Estimates from a network trained on simulations for known or invented materials

ML-HSE run on orthorhombic YWB4 (Pbam), silicon-for-boron substitution (remark: further charges may be stable) finished: (+1/0) CTL below the CBM = 0.02 eV
ML-r2SCAN with HSE06 band edges run on monoclinic CaGe4O9 (C2), molybdenum-for-germanium substitution (remark: further charges may be stable) finished: (+1/0) CTL below the CBM = 1.57 eV
ML-HSE run on monoclinic RbPrO2 (P21/c), oxygen vacancy (remark: further charges may be stable; 4f levels left out) finished: (+1/0) CTL below the CBM = 0.93 eV
ML-r2SCAN with HSE06 band edges run on tetragonal CdZn3S4 (I-42m), zinc on the sulfur site (remark: further charges may be stable) finished: (+1/0) CTL below the CBM = 1.00 eV
ML-HSE run on monoclinic P2S7 (P21/c), fluorine-for-sulfur substitution (remark: further charges may be stable) finished: (+1/0) CTL below the CBM = 1.49 eV
ML-HSE run on monoclinic C14H12N2O4S (P21), carbon vacancy (remark: further charges may be stable) finished: (+1/0) CTL below the CBM = 3.86 eV
ML-r2SCAN with HSE06 band edges run on orthorhombic Ti3Sn7O20 (Cmmm), arsenic-for-tin substitution (remark: further charges may be stable) finished: (+1/0) CTL below the CBM = 0.87 eV
ML-r2SCAN with HSE06 band edges run on ScNbO4 (Pnc2), W on Nb's site (remark: further charges may be stable) finished: (+1/0) CTL below the CBM = 1.15 eV
ML-r2SCAN+rVV10 with HSE06 band edges run on orthorhombic CdBeSe2 (C2221), selenium self-interstitial (remark: further charges may be stable) finished: (+1/0) CTL below the CBM = 2.28 eV
ML-r2SCAN+rVV10 with HSE06 band edges run on HgCd2Se3 (Cc), Se on Cd's site (remark: further charges may be stable) finished: (+1/0) CTL below the CBM = 0.52 eV
ML-r2SCAN+rVV10 with HSE06 band edges run on GeSe2 (P21/c), As on Ge's site (remark: further charges may be stable) finished: (+1/0) CTL below the CBM = 1.38 eV
ML-HSE run on InAlN2 (Pna21), Si on Al's site (remark: further charges may be stable) finished: (+1/0) CTL below the CBM = 0.03 eV